ML estimates for known or invented materials (not calculations)

ML-r²SCAN+rVV10 with HSE06 band edges run on hexagonal MoS2(0001)/tetragonal Ba2CaWO6(001) finished: hole barrier from MoS2 into Ba2CaWO6 = 0.7 eV
ML-r2SCAN meta-GGA run on Hg2TeSe4 in C2/m, neutral V_Se, Se-rich chemical potentials finished: energy of formation = 0.8 eV
ML-r²SCAN with HSE06 band edges run on Mg2Si7O16 in P-4b2, V_Mg, at the allowed chemical potentials that minimize its formation energy (remark: further charges may be stable) finished: formation energy ΔEf with the Fermi level at the center of the bandgap = 2.0 eV
ML-r2SCAN meta-GGA run on Zr6Ru7Al in R-3, (21-30)-oriented surface finished: work function Φ = 3.8 eV
ML-r2SCAN meta-GGA run on a-HfO2/crystalline PtZrN2 interface (remark: a learned potential made the glass; this method failed a lab check) finished: gate electrode EWF = 4.3 eV
ML-HSE06 hybrid DFT run on Cs2Te in P6_3/mmc finished: predicted band gap = 2.5 eV
ML-HSE06+SOC run on junction between AlxGa1−xSb (x = 0.5) and In0.0625Al0.5Ga0.4375Sb on a (001) GaSb substrate (remark: this method failed a lab check) finished: hole barrier from Al0.5Ga0.5Sb into In0.0625Al0.5Ga0.4375Sb = 0.0 eV
ML-r²SCAN+rVV10 run on Bi2GeS4 in R-3m, Bi–Ge antisite pair, charge: 0 finished: antisite pair formation energy (nearby sites) = -0.1 eV
ML-r²SCAN+rVV10 run on K(110)/TiO2(001) (brookite type) (remark: this method failed a lab check) finished: ideal work of separation (W_sep) = 1.0 J m⁻²
an ML model of a dielectric-dependent hybrid+SOC run on junction between KxNa1−xTaO3 (x = 0.5) and LaAlxLu1−xO3 (x = 0.75) on a (001) LaAl0.75Lu0.25O3 substrate (remark: this method failed a lab check) finished: hole barrier from K0.5Na0.5TaO3 into LaAl0.75Lu0.25O3 = -0.5 eV
ML-r²SCAN with HSE06's shift run on a-SiBAlZrOxNy (Si:B:Al:Zr = 52:26:17:5, O:N = 42:58) (remark: a learned potential made the glass; this method failed a lab check) finished: predicted Eg (Tauc) = 4.0 eV
ML-r2SCAN meta-GGA run on YRh2Si2 in I4/mmm, (100)-oriented surface finished: surface formation energy = 1.9 J m⁻²
ML-r²SCAN+U run on LiCr(TeO3)2 in P3 finished: modulus of elasticity in shear = 31 GPa
ML-HSE06 hybrid DFT run on GaP in P63mc, P on Ga's site (remark: further charges may be stable) finished: (+1/0) CTL above the VBM = 1.1 eV
ML-r2SCAN meta-GGA run on Ti4Sc in C2/m, (510)-oriented surface finished: surface formation energy = 1.8 J m⁻²
ML-r2SCAN meta-GGA run on Pt3Ga7Tl4 in C2/m, (201)-oriented surface finished: surface formation energy = 0.5 J m⁻²
ML-r2SCAN meta-GGA run on Hf4SiC3 in P6_3/mmc, neutral V_Si, Si-rich chemical potentials finished: energy of formation = 1.6 eV
ML-RPBE run on Pd3Bi2S2 in I2_13, (110)-oriented surface finished: *OH adsorption energy ΔE from RPBE = 0.3 eV
ML-r2SCAN meta-GGA run on Al5Mg4Ag in P4/mmm finished: compression modulus = 65 GPa
ML-RPBE run on ZrPd6Te in P4/mmm, (103)-oriented surface finished: *CH3 adsorption energy ΔE from RPBE = 0.7 eV
ML-r2SCAN meta-GGA run on Ni12GaSb3 in P4/mmm finished: formation energy per atom = -0.1 eV/atom
ML-r²SCAN with HSE06 band edges run on TiPt8 on CdS(10-10) (remark: this method failed a lab check) finished: Schottky barrier Φn = 0.3 eV
ML-r²SCAN+D3 run on a-Ge0.12As0.12Sb0.28Se0.48 (remark: a learned potential made the glass) finished: energy of formation = -0.1 eV/atom
ML-r2SCAN meta-GGA run on Hf2Pd on GaN(0001) finished: energy per unit interface area = -0.6 J m⁻²